Within ML-r2SCAN+rVV10 with HSE06 band edges, the V_Cu defect in LiCu2PS4 (Pmn21, #31) (under the most favorable growth conditions for the defect) (remark: further charges may be stable) is found to have a ΔH_f (E_F = E_VBM + E_g/2) of -0.46 eV. Nb10Al5Zn6Cu9 (P63/mmc, #194) was studied in ML-r2SCAN, where its K_0 equals 160 GPa. Within ML-r2SCAN, Li3Mg4Cd9Ga8 (Pnma, #62) is found to have an unscreened plasma frequency of 4.03 eV. Within ML-r2SCAN+rVV10, Li(110)/Li2O(111) (remark: this method failed a lab check) is found to have a reversible work per unit area to separate the interface into two free surfaces of 0.42 J/m^2.